Machine-learning estimates, not calculations

Calculations on ZrTe$_2$ (0001) (P-3m1) with a LaH$_2$ (110) (Fm-3m) overlayer with ML-r²SCAN+rVV10 yield a work of separation (WoS) of 1.1 J/m2.
Calculations on the Ir (111)–LaScO$_3$ (010) (orthorhombic perovskite structure) interface with ML-r²SCAN+rVV10 (remark: this method failed a lab check: a work of adhesion's change between two substrates) yield an interfacial cleavage energy of 1.5 J/m2.